Estimates for ideal, clean interfaces

Crystal & Theory & Remark & Work of interfacial separation [J m-2] \\
\hline
film of monoclinic Nb2Se3(10-1) on orthorhombic LaInO3(001) & surrogate r2SCAN+rVV10 & this method failed a lab check: work of separation & 0.79 \\
P6/mmm SrAg5(0001) on Pnnm OsP2(001) & surrogate r2SCAN+rVV10 & this method failed a lab check: work of separation & 2.32 \\
P-62m TaN(10-10) on Pnma CaH2(001) & surrogate r2SCAN+rVV10 & this method failed a lab check: work of separation & 1.96 \\
film of cubic CoGa(110) on tetragonal BaSrTi2O6(110) [perovskite (100)] & surrogate r2SCAN+rVV10 & this method failed a lab check: work of separation & 1.48 \\
film of hexagonal YCo5(10-10) on orthorhombic Cu2MgSiS4(010) & surrogate r2SCAN+rVV10 & this method failed a lab check: work of separation & 1.54 \\
C2/m Al2O3(100) on P-3m1 HfS2(0001) & surrogate r2SCAN+rVV10 & - & 0.28 \\
film of hexagonal Ti3Al(10-10) on tetragonal ZrSiO4(110) & surrogate r2SCAN+rVV10 & this method failed a lab check: work of separation & 2.15 \\
film of hexagonal Ti2GaC(0001) on SiC(111)B (F-43m) & surrogate r2SCAN+rVV10 & this method failed a lab check: work of separation & 6.45 \\